Wherever a method is named below, the value is a machine-learned estimate of what it would give, not a calculation or measurement. Some random noise has been added.

The surrogate DFT (r2SCAN) data give the relaxed separation work for Sb(0001) bonded to Si-terminated W5Si3(110) with 1.88 ML of N in between (remark: not checked against measurements) as 0.07 J m⁻².
Method: surrogate DFT (r2SCAN); property: relaxed work of separation (cost per unit area of detaching the film, with the impurity on the more favourable face); structure: TiN(001) on rock salt-type TaN(001) with 10.4 S atoms per square nanometre where the two meet (remark: not checked against measurements); value: 0.75 J m⁻².
Here the work of separation after relaxation for the Na(110)/Sc2O3(110) interface with O at an areal density of 2.9 nm^-2 (remark: not checked against measurements) is given by surrogate DFT (r2SCAN) as 0.6 J m⁻².
At the surrogate r²SCAN+rVV10 level, the relaxed separation work for Mo(110) on Ni2Si(100) with N at 9.0 atoms per nm² between them (remark: this method has passed no lab check, and failed one on pairs that react) is 2.6 J m⁻².
